* Ti(10-11)–monolayer antimonene interface: ML-r2SCAN+rVV10 with HSE06 band edges (remark: this method failed a lab check) n-type Schottky barrier height 1.03 eV
* monolayer BiOI on As(0001): ML-r2SCAN+rVV10 with HSE06 band edges (remark: this method failed a lab check) n-type Schottky barrier height -0.18 eV
* monolayer SnO on NbN(100): ML-r2SCAN+rVV10 with HSE06 band edges (remark: this method failed a lab check) n-type Schottky barrier height 1.36 eV
* monolayer SnS2 on Sn(100): ML-r2SCAN+rVV10 with HSE06 band edges (remark: this method failed a lab check) n-type Schottky barrier height 0.20 eV